Estimated by a model fitted to DFT

| Compound | Theory | Remark | Result |
|---|---|---|---|
| hexagonal NiAs(10-10) on a rock-salt NaI(110) substrate | surrogate r2SCAN+rVV10 | this method failed a lab check: work of separation | interface separation energy 0.27 J/m² |
| I4/mmm Ba2SnO4(001) on I-4 ZnGa2Te4(100) | surrogate r2SCAN+rVV10 | - | interface separation energy 0.33 J/m² |
| Pm-3m SrHg(110) on P6422 TaSi2(10-10) | surrogate r2SCAN+rVV10 | - | interface separation energy 2.04 J/m² |
| β′-NbRu(101) on a zircon-type ZrSiO4(100) substrate | surrogate r2SCAN+rVV10 | this method failed a lab check: work of separation | interface separation energy 1.51 J/m² |
| F-43m AlSb(110) on Pa-3 PtAs2(100) | surrogate r2SCAN+rVV10 | - | interface separation energy 1.19 J/m² |
| tetragonal CoPt(001) on an orthorhombic IrGe(011) substrate | surrogate r2SCAN+rVV10 | - | interface separation energy 3.38 J/m² |
| cubic NaCl(110) on a cubic Mg2Sn(110) substrate | surrogate r2SCAN+rVV10 | - | interface separation energy 0.46 J/m² |
| tetragonal TiSb2(101) on an orthorhombic PdGe(101) substrate | surrogate r2SCAN+rVV10 | - | interface separation energy 1.72 J/m² |
| cubic ScAl3(110) on a cubic K2PdCl6(110) substrate | surrogate r2SCAN+rVV10 | this method failed a lab check: work of separation | interface separation energy 2.05 J/m² |
| orthorhombic Ru4Si3(001) on a bcc Ta(110) substrate | surrogate r2SCAN+rVV10 | - | interface separation energy 5.17 J/m² |
| MAX-phase V2GaC(0001) on a zircon-type YVO4(110) substrate | surrogate r2SCAN+rVV10 | this method failed a lab check: work of separation | interface separation energy 2.34 J/m² |
| Be(0001) on top of RuO2(101) | surrogate r2SCAN+rVV10 | this method has passed no lab check, and failed one on pairs that react | work of interfacial separation per unit area 4.07 J/m² |
| rhombohedral InF3(01-12) on a palmierite-type Ba3V2O8(0001) substrate | surrogate r2SCAN+rVV10 | - | interface separation energy 0.39 J/m² |
| I41md TaAs(001) on P2/c ScNbO4(11-1) | surrogate r2SCAN+rVV10 | this method failed a lab check: work of separation | interface separation energy 2.58 J/m² |
| orthorhombic RuAs2(101) on a cubic NaCl(100) substrate | surrogate r2SCAN+rVV10 | - | interface separation energy 0.34 J/m² |
| Pm-3m TbMg(110) on I4/mmm Gd2BiO2(103) | surrogate r2SCAN+rVV10 | - | interface separation energy 1.41 J/m² |
| cubic Ir(110) on a tetragonal ScVO4(110) substrate | surrogate r2SCAN+rVV10 | this method failed a lab check: work of separation | interface separation energy 1.43 J/m² |
| Zn(0001) on top of B-terminated AlB2(0001) | surrogate r2SCAN+rVV10 | this method has passed no lab check, and failed one on pairs that react | work of interfacial separation per unit area 1.52 J/m² |
| C15 ZrW2(111) on a rhombohedral RbErS2(10-14) substrate | surrogate r2SCAN+rVV10 | this method failed a lab check: work of separation | interface separation energy 1.52 J/m² |
| C49 ZrSi2(010) on a tetragonal SnO(001) substrate | surrogate r2SCAN+rVV10 | this method failed a lab check: work of separation | interface separation energy 1.4 J/m² |
| tetragonal ThOS(001) on a tetragonal Cu2S(101) substrate | surrogate r2SCAN+rVV10 | - | interface separation energy 0.8 J/m² |
| P4/mmm FePt(001) on F-43m ZnS(110) | surrogate r2SCAN+rVV10 | this method failed a lab check: work of separation | interface separation energy 1.87 J/m² |
| tetragonal TiAl3(101) on a monoclinic Nb2Se(001) substrate | surrogate r2SCAN+rVV10 | - | interface separation energy 1.89 J/m² |
| Pnma Ru2Si(010) on Fd-3m YIr2(100) | surrogate r2SCAN+rVV10 | - | interface separation energy 3.88 J/m² |
| TiO2(112) [I41/amd] on a tetragonal BaWO4(001) substrate | surrogate r2SCAN+rVV10 | - | interface separation energy 1.07 J/m² |
| P63/mmc Co(0001) on Cmcm Sr3Sn2O7(100) | surrogate r2SCAN+rVV10 | this method failed a lab check: work of separation | interface separation energy 0.74 J/m² |
| rock-salt HoS(100) on a cubic YB12(111) substrate | surrogate r2SCAN+rVV10 | - | interface separation energy 2.3 J/m² |
| Fm-3m Pt(110) on I4/mcm W2B(211) | surrogate r2SCAN+rVV10 | - | interface separation energy 5.29 J/m² |
| hexagonal Ti3Se4(11-20) on a hexagonal NiSb(0001) substrate | surrogate r2SCAN+rVV10 | - | interface separation energy 1.56 J/m² |
| cubic Rb2Se(111) on a Ruddlesden-Popper Ca3Ti2O7(110) substrate | surrogate r2SCAN+rVV10 | - | interface separation energy 0.66 J/m² |
| tetragonal TeO2(101) on a tetragonal MnF2(101) substrate | surrogate r2SCAN+rVV10 | - | interface separation energy 0.55 J/m² |
| monoclinic Pd5B2(100) on a Heusler Co2MnGe(110) substrate | surrogate r2SCAN+rVV10 | - | interface separation energy 3.27 J/m² |